# Learned estimates of DFT results for materials that may not exist (not simulated directly)

ML-r²SCAN with HSE06 band edges predicts that Ge on As's site in NaHf2(AsO4)3 in R-3c (remark: further charges may be stable) has a (-1/0) level relative to the valence band maximum of 1.7 eV.
ML-r2SCAN predicts that amorphous Si59Nb26B10Sc5 oxide (remark: a learned potential made the glass) has a static relative permittivity of 6.6.
ML-HSE06 + spin-orbit coupling predicts that MgS0.4375Se0.5625/MgS on Cd0.375Mg0.625Se(110) (remark: this method failed a lab check) has a barrier height for electrons going from MgS0.4375Se0.5625 to MgS of 0.0 eV.
ML-r²SCAN+rVV10 with HSE06 band edges predicts that the point defect Vac_In in AsInSe3Zn in #31 (growth conditions most conducive to defect formation) (remark: further charges may be stable) has an energy of defect formation with the Fermi level at the gap centre of 0.8 eV.
ML-r²SCAN on a learned potential's paths gives migration of the vanadium vacancy in AlV3 in #63 (path: the easiest) an activation energy for migration of 0.8 eV.
ML-r2SCAN gives Au4Pd3Pt2 in #12 an ωp of 5.0 eV.
ML-r2SCAN predicts that the (100) surface of Mg3Al4Cu4Sn2 in Cmc21 has an energy of carbon adsorption with the regularized-restored SCAN (r²SCAN) functional of 3.2 eV.
ML-r2SCAN gives amorphous zirconia with a Ru3Sr overlayer (remark: a learned potential made the glass; this method failed a lab check) an effective work function of the metal on the dielectric of 3.6 eV.
ML-r²SCAN with HSE06 band edges predicts that V2Ga5 on ZnTe(001) (remark: this method failed a lab check) has an Ec − EF at the interface of 1.2 eV.
ML-r2SCAN gives Y2MgCoO6 in P21/c a static εr of 17.
ML-HSE06 gives the point defect Si_Sb in AlSb (remark: further charges may be stable) a (-1/0) level relative to the valence band maximum of 0.1 eV.
ML-RPBE gives the Ag7CuHgLi3 (100) surface in #38 an adsorption energy of atomic hydrogen at the GGA-RPBE level of 0.0 eV.
ML-HSE06 + spin-orbit coupling gives In0.6875Al0.3125As/In0.1875Al0.8125As0.1875Sb0.8125 on InAs(001) (remark: this method failed a lab check) a barrier height for electrons going from In0.6875Al0.3125As to In0.1875Al0.8125As0.1875Sb0.8125 of 1.0 eV.
ML-r²SCAN+rVV10 predicts that AlCu3P2 in #160 has a bulk elastic modulus of 111 GPa.
ML-PBEsol gives La2Ni2Rh in Immm a ρ(300 K) of 55 μΩ cm.
ML-r2SCAN predicts that a dilute Sb solute in Cu in Fm-3m has an enthalpy of dissolution of the solute from its elemental form of 0.9 eV.
ML-r²SCAN with HSE06 band edges predicts that the silicon(111)–titanium carbide interface, with segregated In (remark: this method failed a lab check) has an Ec − EF at the interface of 0.4 eV.
ML-r²SCAN+rVV10 with HSE06 band edges predicts that sodium oxide (111) covered by gold(001) has an Ec − EF at the interface of 2.6 eV.
ML-r²SCAN with HSE06 band edges gives the gallium nitride (10-10)–titanium monotelluride interface (remark: this method failed a lab check) an Ec − EF at the interface of 0.3 eV.
ML-r2SCAN predicts that AsLuMoNa2O8 in #73 has a ΔEf of -2.4 eV atom⁻¹.
ML-r²SCAN+rVV10 gives Sr(111) on YAlO3(100) (orthorhombic perovskite structure) (remark: this method failed a lab check) an interfacial work of separation of 1.1 J/m^2.
ML-r²SCAN with hybrid band edges predicts that a film of amorphous In0.7Hf0.3O1.65 on gallium nitride (remark: a learned potential made the glass; this method failed a lab check) has an electron barrier height of -0.8 eV.
ML-r²SCAN+rVV10 predicts that amorphous Hf82Mo18 oxide (remark: a learned potential made the glass) has a Young's modulus E of 125 GPa.
ML-HSE06 + spin-orbit coupling gives InAs/In0.375Ga0.625As on InP(110) (remark: this method failed a lab check) a barrier height for holes going from InAs to In0.375Ga0.625As of 0.2 eV.
ML-r²SCAN with hybrid band edges predicts that amorphous Ga0.8Si0.2O1.16N0.29 on SiGe (remark: a learned potential made the glass; this method failed a lab check) has an electron barrier height of 0.2 eV.
ML-r2SCAN gives germanium in copper at 850 K an intergranular segregation free energy of -0.4 eV.
ML-HSE06 + spin-orbit coupling predicts that Al0.375Ga0.625Sb/In0.9375Al0.0625As0.5625Sb0.4375 on GaAs(110) (remark: this method failed a lab check) has a barrier height for electrons going from Al0.375Ga0.625Sb to In0.9375Al0.0625As0.5625Sb0.4375 of -0.4 eV.
ML-r²SCAN+rVV10 gives amorphous Mg68Ta32 oxynitride with 30% N (remark: a learned potential made the glass) a Young's modulus E of 130 GPa.
ML-r²SCAN+rVV10 gives the ordered In0.5Al0.5Sb (001) surface in #115 (from the bulk band edges) an ionization potential of 4.6 eV.
ML-r²SCAN+rVV10 with HSE06 band edges predicts that ML hafnium diselenide/rhenium(10-10) (remark: this method failed a lab check) has an Ec − EF at the interface of 0.3 eV.
ML-r2SCAN predicts that the Co8Ga (101) surface in #139 has a specific surface energy of 2.4 J/m^2.
ML-r²SCAN+rVV10 predicts that Bi4H5NO2S2 in #19 has an effective mass of electrons of 0.6 m0.